Machine-learning estimates, not calculations

Task: estimate the ML-predicted r²SCAN+rVV10 result for L12 Ni3Si(110) on 1T'-MoTe2(001).
Answer: separation work 1.84 J m⁻²

Task: estimate the ML-predicted r²SCAN+rVV10 result for scheelite-type ZrGeO4(112) on cubic NaBr(100).
Answer: separation work 0.45 J m⁻²

Q: What does ML-predicted r²SCAN+rVV10 give for hexagonal NbB2(10-11) on rock-salt LiI(110) (remark: this method failed a lab check: work of separation)?
A: The separation work is 0.61 J m⁻².

Q: What does ML-predicted r²SCAN+rVV10 give for cubic Si(100) on orthorhombic LaGaO3(100)?
A: The separation work is 2.35 J m⁻².